Machine-learning estimates, not calculations

| Formula | Symmetry | System | Method | Remark | Result |
|---|---|---|---|---|---|
| monoclinic hafnium(IV) oxide | - | B–Be defect pair (B_Hf–Be_Hf) | estimated HSE06 | shallow levels aren't counted | transition level below conduction band (+2/+1) 5.16 eV |
| bixbyite diindium trioxide | Ia-3, No. 206 | Hf–P defect pair (Hf_In–P_In) | ML-predicted HSE06 | shallow levels aren't counted | transition level below conduction band (+3/+1) 0.36 eV |